At the ML-r2SCAN+rVV10 level, a dilute solid solution of tellurium in Sb (space group R-3m, rhombohedral) shows a ΔH_sol (elemental solute reference) of -0.04 eV. According to an ML model of a dielectric-dependent hybrid+SOC, the junction between β-(AlₓIn₁₋ₓ)₂O₃ (x = 0.75) and β-Al₀.₂₅In₀.₂₅Ga₁.₅O₃ on a (−201) β-Al₀.₂₅Ga₁.₇₅O₃ substrate (remark: this method failed a lab check) has a valence band lineup (β-Al₁.₅In₀.₅O₃ measured from β-Al₀.₂₅In₀.₂₅Ga₁.₅O₃) of -0.17 eV.